Ag₂AuF₆ [P1̄]
functional: ML-r2SCAN+U
phonon free energy Fph(1000 K): -377 meV/atom

F₄PdSr [I4/mcm]
functional: ML-r2SCAN meta-GGA
phonon free energy Fph(1000 K): -314 meV/atom

C₅H₆N₁₀O [P1̄]
functional: ML-r2SCAN meta-GGA
phonon free energy Fph(1000 K): 21 meV/atom

langasite-type SNGS
functional: ML-r2SCAN meta-GGA
phonon free energy Fph(1000 K): -209 meV/atom

CeO₂ (ceria) [Pnma]
functional: ML-r2SCAN meta-GGA
phonon free energy Fph(1000 K): -258 meV/atom

GeO₆V₂W [R3]
functional: ML-r2SCAN+U
phonon free energy Fph(1000 K): -216 meV/atom

BeCdS₂ [I4̄2d]
functional: ML-r2SCAN meta-GGA
phonon free energy Fph(1000 K): -292 meV/atom

Ag₂Ce₃Ni₂RhS₁₂ [C2/m]
functional: ML-r2SCAN meta-GGA
phonon free energy Fph(1000 K): -367 meV/atom